* Sr2BaMgSe4 (space group P2/m): ML-r2SCAN+rVV10 electron effective mass m* 0.45 m0
* Be<sub>2</sub>SiGeN<sub>2</sub>O<sub>3</sub> (space group No. 5): ML-r2SCAN electron effective mass m* 0.48 m0
* NpRbO<sub>4</sub> (space group No. 14): ML-r2SCAN electron effective mass m* 11.0 m0
* K5GeAs3 (space group P21/c): ML-r2SCAN electron effective mass m* 1.00 m0